Rough figures, taken from calculations and perturbed at random

approximate HSE06 run on diamond cubic Si (space group Fd-3m), C_i defect and substitutional Au on the Si site on neighbouring sites (remark: Au_Si–C_i can rearrange into a lower defect) finished: binding energy for Au_Si(-1) + C_i(-1) → Au_Si–C_i(-2) = 1.15 eV
approximate HSE06 run on α-quartz SiO2, nearest-neighbor pair of a N atom occupying an O site and Ga replacing a Si atom finished: binding energy when E_F lies at mid-gap = -0.32 eV
approximate r2SCAN run on Ga2O3 (space group C2/m), diffusing Cu interstitials, q = +2, β-phase, unpaired electrons: 1 finished: hopping barrier for long-range diffusion (along [0 1 0]) = 0.22 eV
approximate HSE06 run on m-HfO2, first-neighbour pair formed by a single O vacancy and a vacancy left by a missing Hf atom (remark: the host may rearrange around v_Hf–v_O(+2); a lower state of v_Hf–v_O(+2) may be missing; the host may rearrange around v_Hf(0)) finished: binding energy (positive if they attract) (v_Hf(0) + v_O(+2) → v_Hf–v_O(+2)) = 0.34 eV
approximate HSE06 run on zinc-blende GaP (space group F-43m), complex of a vacant P site and N on the P sublattice at nearest-neighbour separation (remark: N_P–v_P can rearrange into a lower defect; v_P can rearrange into a lower defect) finished: energy lowering upon pairing, N_P(0) + v_P(-1) → N_P–v_P(-1) = 0.15 eV
approximate HSE06 run on InGaZnO4 (space group P2/m), Al substituting for Ga directly beside the Li-on-Zn substitution, an ordered alloy finished: binding energy for all-neutral constituents = -0.31 eV
approximate HSE06 run on 4H-SiC, Sc_Si substitution (remark: at or just beyond a band edge in HSE06) finished: +1/0 thermodynamic level (from VBM) = 0.83 eV
approximate r2SCAN run on rhombohedral LiTaO3, -1 state of the F interstitial finished: migration barrier (in all three dimensions) = 0.34 eV
approximate HSE06 run on CdTe, In in interstitial configuration with charge +1, zinc-blende finished: energy barrier for diffusion (excluding formation) (in all three dimensions) = 1.16 eV
approximate HSE06 run on Hf0.5Zr0.5O2 in hafnia's polar orthorhombic form, with Hf and Zr in alternate (001) planes, N at a site normally held by O as a nearest neighbour of the Al-on-Hf substitution finished: transition level above valence band (+3/+1) = 2.4 eV
approximate HSE06 run on rock-salt MgO, substitutional Ti on the Mg sublattice paired with the Mg vacancy finished: binding energy (positive if they attract) (Ti_Mg(0) + v_Mg(-2) → Ti_Mg–v_Mg(-2)) = 0.31 eV
approximate HSE06 run on litharge-type SnO, Na occupying one Sn site adjacent to F occupying one O site finished: neutral binding energy = 1.03 eV
approximate HSE06 run on α-Al2O3, interstitial O next to interstitial O finished: energy of the +2/+1 transition above the valence band top = 0.87 eV
approximate HSE06 run on wurtzite ZnO (space group P63mc), complex of Cl replacing an O atom and a V_O vacancy finished: binding energy associated with Cl_O(+1) + v_O(0) → Cl_O–v_O(+1) = 0.41 eV
approximate r2SCAN run on hafnon, HfSiO4, Co in interstitial configuration in charge state 0, unpaired electrons: 1 finished: migration barrier (along [0 0 1]) = 0.73 eV
approximate r2SCAN run on bixbyite Y2O3, interstitial Zr atom carrying total charge +2 (remark: If the spin changes on the way, to 2 unpaired electrons, the barrier in r2SCAN could be as low as 2.01 eV; If the spin changes on the way, to 2 unpaired electrons, the barrier in HSE06 could be as low as 1.94 eV) finished: kinetic barrier to long-range diffusion (in all three dimensions) = 2.22 eV
approximate HSE06 run on wurtzite AlN, Ti on the Al sublattice and Zr on the Al sublattice side by side finished: pair binding energy at total charge +2 = -0.36 eV
approximate HSE06 run on zinc-blende AlAs (space group F-43m), nearest-neighbor pair of a Be_Al substitution and a Be_Al substitution finished: Fermi-level-dependent binding energy at the conduction band's bottom = -0.72 eV
approximate HSE06 run on wurtzite GaN (space group P63mc), nearest-neighbour configuration of a vacancy left by a missing Ga atom and S substituting for N (remark: S_N–v_Ga can rearrange into a lower defect) finished: charge-neutral pair binding energy = 3.8 eV
approximate HSE06 run on ZrO2 (space group P21/c), interstitial Ta diffusion, monoclinic, charge +2, unpaired electrons: 1 finished: migration enthalpy (along [1 0 1]) = 2.63 eV
approximate r2SCAN run on In0.5Ga0.5As, with In and Ga in alternate (001) planes (the real alloy is mostly random), Se_As–V_As pair in charge state +2 (remark: The guest and the vacancy have formal charges of one sign, so they may repel, and be kept together only by the definition) finished: long-range migration barrier (within the (0 0 1) plane) = 2.36 eV
approximate HSE06 run on GaAs (space group F-43m), As-site S with an adjacent As vacancy in charge state +2, zinc-blende (remark: The guest and the vacancy have formal charges of one sign, so they may repel, and be kept together only by the definition) finished: energy barrier for diffusion (excluding formation) (in all three dimensions) = 2.48 eV
approximate HSE06 run on h-BN, Be on B's site next to C on B's site finished: binding energy when E_F lies at the valence band's top = 0.97 eV
approximate r2SCAN run on Y3Al5O12 (space group Ia-3d), interstitial Sn diffusion, garnet, charge +4 (remark: r2SCAN's barrier changed by -0.30 eV from the smaller supercell to the larger, so it may not be converged in the cell's size; In r2SCAN a form with the displaced host atom further from the guest, or the host further rearranged, lies up to 0.2 eV below the lowest compact form) finished: migration barrier (in all three dimensions) = 2.14 eV